Machine-learning estimates, not calculations

Compound, Method, Work per unit area to separate the interface into two free surfaces [J/m²]
film of CaO (100) [Fm-3m] on CaSe (100) [Fm-3m], ML-r2SCAN+rVV10, 0.47